None of the values below was calculated or measured; each is a machine-learned estimate of what the named method would yield. Some random noise has been added.

This section concerns one Zr atom in an interstitial position at the junction of Yb and Si(001) (remark: an idealized interface), whose segregation energy (negative when the best interface site is more stable than a site inside the semiconductor) in ML-r2SCAN is 0.36 eV.
Going by ML-r2SCAN, the segregation energy (dopant energy at the best interface site minus that inside the semiconductor) for an interface between amorphous In0.9P0.1O1.6 and Si(001) containing Ge occupying one Si site (remark: an idealized interface; a learned potential made the glass) should be 0.07 eV.
The table lists the ML-r2SCAN energy of segregation (dopant at the optimal interface site minus dopant in the semiconductor) for one Se atom in place of a host Ge atom at the interface between Ca5Si3 (relaxed from COD 1525743) and Ge(111) (remark: an idealized interface) as -2.5 eV.
Note on the Ta interstitial at the buried interface of YSe (relaxed from COD 1538958)-covered SiGe(001) (remark: an idealized interface): segregation energy per dopant atom with ML-r2SCAN is about -1.5 eV.
Next is the PtGe/Si(001) heterointerface hosting a single Cu interstitial (remark: an idealized interface), where ML-r2SCAN puts the segregation energy at -1.0 eV.
The ML-r2SCAN result for the solute segregation energy (energy with the dopant at its preferred interface site less that with it in the semiconductor) of a single O interstitial at an interface site in the Yb3Ge5/Si(111) stack (remark: an idealized interface) is -2.21 eV.
For a single Pt interstitial at the interface that Si(111) forms with Ta5Si3 (remark: an idealized interface), ML-r2SCAN gives the best-site segregation energy as -2.6 eV.
For an interstitial Al atom at the buried interface of Zr2Si-covered Ge(111) (remark: an idealized interface), ML-r2SCAN gives the segregation energy (minimum dopant energy over interface sites minus its energy within the semiconductor) as about -3.50 eV.
In ML-r2SCAN, the segregation energy (minimum dopant energy over interface sites minus its energy within the semiconductor) associated with a single W interstitial placed at the Zr2Si-on-Si(111) interface (remark: an idealized interface) is -2.5 eV.
We report the ML-r2SCAN segregation energy (final minus initial energy as the dopant leaves the semiconductor interior for the best interface site) for one Mn atom in an interstitial position in the interfacial region of CaAl2 (relaxed from COD 1010450)/Si(001) (remark: an idealized interface) as about -1.85 eV.
Entry for Mg occupying one Si site at the interface between YGe and SiGe(001) (remark: an idealized interface): ML-r2SCAN segregation energy = about -1.3 eV.
If you need the segregation energy (best interface site versus semiconductor bulk, negative values favour pile-up) for one Al atom in an interstitial position at an interface site in the W/Ge(110) stack (remark: an idealized interface), ML-r2SCAN gives -3.1 eV.
Method: ML-r2SCAN; property: segregation energy (final minus initial energy as the dopant leaves the semiconductor interior for the best interface site); structure: one Zn atom in an interstitial position at the interface of Hf5Ge3 (Mn5Si3 type) on Si(001) (remark: an idealized interface); value: about -2.80 eV.
For a system consisting of BaGe6 on Si(001) with As occupying one Si site at the interface (remark: an idealized interface), the ML-r2SCAN interfacial segregation energy (energy at the preferred interface site, taking the semiconductor interior as zero) is -1.6 eV.
The short answer is that the ML-r2SCAN interfacial segregation energy (energy at the preferred interface site, taking the semiconductor interior as zero) for the Fe_i defect at the interface of Si(001) with an overlayer of HfN (remark: an idealized interface) is -2.05 eV.
